Values estimated by a neural network for possibly hypothetical materials.

Calculations on Mn<sub>18</sub>Nb<sub>2</sub>CrTe<sub>36</sub> [I-4m2, tetragonal] with ML-r²SCAN yield an energy of formation of -0.41 eV/atom.
Calculations on Al(111) on Pb-ended PbTiO3(100) (tetragonal perovskite structure) with ML-r2SCAN+rVV10 (remark: this method failed a lab check) yield a work of separation of 0.70 J/m².
With ML-r²SCAN, we obtain for Y<sub>2</sub>NSeF [C2/m, monoclinic] (evaluated at temperature T = 300 K) an isotopically pure lattice thermal conductivity of 4.7 W/(m K).
Calculations on Sb<sub>2</sub>Ga<sub>3</sub>As<sub>5</sub> [I-4m2, tetragonal] with ML-r2SCANh yield a static permittivity of 16.2.
With an ML model of a dielectric-dependent hybrid + spin-orbit coupling, we obtain for the YScO<sub>3</sub>/BaTiO<sub>3</sub> interface, strained to SrZrO<sub>3</sub> (001) (remark: this method failed a lab check) an electron barrier from the first layer into the second of -2.90 eV.
With ML-r2SCAN+rVV10, we obtain for a two-layer CeBr<sub>2</sub> slab (remark: this method failed a lab check) a work of separation of 0.203 J/m².
With ML-r²SCAN, we obtain for amorphous Rh41Co45Ca14 (remark: a learned potential made the glass; the modulus is about 15% above a fully relaxed glass's) a Young's modulus of 94 GPa.
With ML-r²SCAN, we obtain for TlZr<sub>3</sub> on amorphous Al<sub>2</sub>O<sub>3</sub> (remark: a learned potential made the glass; this method failed a lab check) an effective work function of 3.78 eV.
Calculations on NiAl(110) on a N-terminated TaN(0001) (tungsten carbide structure) substrate with ML-r2SCAN+rVV10 (remark: this method failed a lab check) yield a work of separation of 3.75 J/m².
With ML-r²SCAN, we obtain for Sr<sub>3</sub>Al<sub>5</sub>In<sub>6</sub>N<sub>13</sub> [Pnna, orthorhombic] a static permittivity of 17.4.
Calculations on the (10-10) surface plane of AuPt [P6<sub>3</sub>/mmc, hexagonal] with ML-r²SCAN yield an adsorption energy of OOH by r2SCAN of 4.11 eV.
With ML-r2SCAN+U, we obtain for the interchange of one V atom and one Y atom in YV<sub>3</sub>O<sub>8</sub> [Iba2, orthorhombic] (charge: 0) an energy to exchange two nearby atoms of 1.61 eV.
Calculations on the interchange of one Rh atom and one Sc atom in ScRh<sub>3</sub> [Pm-3m, cubic] (charge: 0) with ML-r²SCAN yield an energy to exchange two nearby atoms of 1.84 eV.
Calculations on ZrSn<sub>3</sub>O<sub>8</sub> [P2<sub>1</sub>2<sub>1</sub>2, orthorhombic] with ML-r²SCAN yield an electronic permittivity of 4.24.
Calculations on the (31-1) surface plane of Y<sub>2</sub>W<sub>2</sub>C<sub>3</sub> [C2/m, monoclinic] with ML-r²SCAN yield a work function of 3.51 eV.
Calculations on Ag(001) on a La<sub>2</sub>SiO<sub>5</sub>(−101) (X1 oxyorthosilicate structure) substrate with ML-r2SCAN+rVV10 (remark: this method failed a lab check) yield a work of separation of 0.73 J/m².
Calculations on monolayer PtS<sub>2</sub> supported on Al(110) with ML-r2SCAN+rVV10 yield a unrelaxed work of separation of 1.01 J/m².
With ML-r2SCAN+rVV10, we obtain for amorphous Zn62N20Si18 oxide (remark: a learned potential made the glass) a Young's modulus of 79 GPa.
With ML-r²SCAN, we obtain for Mo2CrS6 [P-31m] an energy of formation of -0.83 eV/atom.
Calculations on NiTiMoO<sub>6</sub> [P-31c, trigonal] with ML-HSE06 yield an estimated band gap of 3.13 eV.
With ML-r2SCAN+rVV10, we obtain for monolayer HfSe2 on Ir(100) a unrelaxed work of separation of 1.54 J/m².
Calculations on YTa<sub>12</sub>Ag<sub>2</sub>O<sub>6</sub> [R-3, rhombohedral] with ML-r²SCAN yield a plasma energy in r2SCAN of 2.20 eV.
With ML-r2SCAN+rVV10 with HSE06 band edges, we obtain for Cmcm InBr(010) on F-43m CdSe(110) a valence offset (film less substrate) of 0.95 eV.
Calculations on amorphous Ga70Ta30 oxide with ML-r²SCAN (remark: a learned potential made the glass) yield a static dielectric constant of 12.7.
With ML-r²SCAN, we obtain for NdMgSn [P4<sub>1</sub>22, tetragonal] (remark: 4f levels left out) an estimated band gap of 0.00 eV.
With ML-r²SCAN, we obtain for a neutral O vacancy in Na3Zr4Sn2Bi3O18 [P21/c] (O-rich) a defect formation energy of 3.85 eV.
Calculations on Nb(110) on a ZrSiO<sub>4</sub>(100) (zircon structure) substrate with ML-r2SCAN+rVV10 (remark: this method failed a lab check) yield a work of separation of 1.55 J/m².
With ML-r²SCAN, we obtain for OIr4Al3 [I4/mmm] a bulk modulus of 260 GPa.
Calculations on the AlGaAs (6.25% Al)/Al<sub>0.625</sub>Ga<sub>0.375</sub>As<sub>0.5</sub>Sb<sub>0.5</sub> interface, strained to In<sub>0.125</sub>Ga<sub>0.875</sub>As (001) with ML-HSE06 + spin-orbit coupling (remark: this method failed a lab check) yield a hole barrier from the first layer into the second of -0.34 eV.
With ML-r²SCAN, we obtain for a-Ge<sub>30</sub>As<sub>9</sub>S<sub>36</sub>Te<sub>25</sub> (remark: a learned potential made the glass) a static dielectric constant of 12.9.
With ML-r2SCAN, quasi-harmonic to first order, we obtain for Zn<sub>3</sub>BeSi<sub>2</sub>O<sub>8</sub> [R3, rhombohedral] a mean linear thermal expansion at 300 K by r2SCAN of 1.7 10⁻⁶/K.
Calculations on BaGaSi [P-6m2] with ML-r2SCAN, quasi-harmonic to first order yield a mean linear thermal expansion at 300 K by r2SCAN of 15.3 10⁻⁶/K.